Output of a DFT surrogate for real and hypothetical materials

Calculations on Al2Sr3 (Cmmm, no. 65) with ML-r2SCAN yield an average imaginary part of the interband relative permittivity (800–2500 nm) of 23.3. Calculations on Y15Cu14Si20Au21 (C2/m) with ML-r2SCAN yield an average imaginary part of the interband relative permittivity (800–2500 nm) of 29.9. Calculations on YSc2Ge4 (Immm, no. 71) with ML-r2SCAN yield an average imaginary part of the interband relative permittivity (800–2500 nm) of 29.4. Calculations on ordered GdIn0.2Ga0.8 (P4/mmm, no. 123) with ML-r2SCAN yield an average imaginary part of the interband relative permittivity (800–2500 nm) of 32.9. With ML-r2SCAN, we obtain for ZnPd8As2 (Immm, no. 71) an average imaginary part of the interband relative permittivity (800–2500 nm) of 43.1. With ML-r2SCAN, we obtain for LaRh5As2 (Immm) an average imaginary part of the interband relative permittivity (800–2500 nm) of 38.1. With ML-r2SCAN, we obtain for YCaAs4 (F-43m, no. 216) an average imaginary part of the interband relative permittivity (800–2500 nm) of 22.6. Calculations on Ti3Y2Dy (Pmmm, no. 47) with ML-r2SCAN yield an average imaginary part of the interband relative permittivity (800–2500 nm) of 34.8. Calculations on Ga6ZnNb3Si3 (P1, no. 1) with ML-r2SCAN yield an average imaginary part of the interband relative permittivity (800–2500 nm) of 26.7. With ML-r2SCAN, we obtain for TbTiSi2Pd4 (P1) an average imaginary part of the interband relative permittivity (800–2500 nm) of 33.4. With ML-r2SCAN, we obtain for Pd8InGe2 (C2/m) an average imaginary part of the interband relative permittivity (800–2500 nm) of 33.3. With ML-r2SCAN, we obtain for Zn4CuSi4Os5Pd3 (Amm2, no. 38) an average imaginary part of the interband relative permittivity (800–2500 nm) of 30.3.